# ML estimates for known or invented materials

| Formula | Symmetry | Functional | Smallest eigenvalue of the unscreened plasma frequency tensor [eV] |
|---|---|---|---|
| rhombohedral intermetallic CuLa₃Ir₈ | R3m | ML-r2SCAN | 2.49 |
| Ba5Co10Sn5Ir8Pd12 | Pnma | ML-r2SCAN | 1.16 |